ML-r2SCAN+rVV10 gives the ZrN(100)/1L GaS contact an unrelaxed W_sep of 1.5 J m-2. ML-DFT-HSE06 gives the (102) surface of ordered AlSb₀.₅P₀.₅ (I4̄2d, #122) (from the bulk band edges) an IP of 5.6 eV. ML-r2SCAN+rVV10 gives Cu₂ZnSnS₄(100) [I4̄] with a Ta₆S(101̄) [C2/c] overlayer (remark: this method failed a lab check) a W_sep of 3.2 J m-2. ML-DFT-r2SCAN predicts that amorphous Ti74Ta20Si6 (remark: a learned potential made the glass) has a material density of 7.1 g/cm3. ML-DFT-HSE06 gives ordered CsAs₀.₂₅P₀.₇₅ (P4̄3m, #215) an estimated VBM–CBM gap of 1.5 eV. ML-DFT-r2SCAN predicts that Na8Ba4Y4Se11SI3Br (P21/m) has a rigidity modulus of 20 GPa. ML-DFT-r2SCAN gives BaNi₅GeO₇ (Pccn, #56) (evaluated at temperature T = 300 K) an isotopically pure κ_ph of 3 W/(m K). ML-DFT-r2SCAN gives Bi2CuCoO6 (P-1) a static dielectric constant ε_0 of 36. ML-r2SCAN with HSE06's shift gives amorphous 52ZrO₂–38HfO₂–10TiO₂ (mol%) (remark: a learned potential made the glass; this method failed a lab check) an estimated optical band gap E_g from the Tauc plot of 4.5 eV. ML-DFT-r2SCAN gives amorphous Si₆₄Co₁₄Nb₈B₁₄ (remark: a learned potential made the glass; the modulus is about 15% above a fully relaxed glass's) a modulus of elasticity in tension of 131 GPa. an ML model of a dielectric-dependent hybrid+SOC gives the BaGe₀.₅Ti₀.₅O₃/PbHfO₃ heterojunction grown on BiYO₃(001) (remark: this method failed a lab check) a CBO (PbHfO₃ − BaTi₀.₅Ge₀.₅O₃) of 0.2 eV. ML-r2SCAN+rVV10 predicts that MgWO₄(010) [P2/c] with a La₂O₃(0001) [P3̄m1] overlayer (remark: this method failed a lab check) has a W_sep of 1.0 J m-2. ML-DFT-r2SCAN predicts that CaMnO₄ (P4₂, #77) has an optical dielectric constant calculated with r2SCAN of 5.1. ML-DFT-r2SCAN gives Y₂Pt₄Ta₃Si (Cm, #8) an intraband plasma frequency of 2.5 eV. ML-DFT-r2SCAN gives Lu2B2Ir7Os (P-3m1) an estimated VBM–CBM gap of 0.0 eV. ML-r2SCAN+rVV10 gives Pt₂Lu₃SbTe₈ (C2/m, #12) (remark: without LO-TO splitting) a top zone-centre optical mode of 176 cm⁻¹.